amorphous Ca79Zr21 oxide was studied in ML-r2SCAN meta-GGA (remark: a learned potential made the glass), where its dielectric constant κ (static) equals 16. Within ML-r2SCAN meta-GGA, AlPtSr$_{2}$ [R3m] is found to have an E$_{form}$ of -0.7 eV per atom.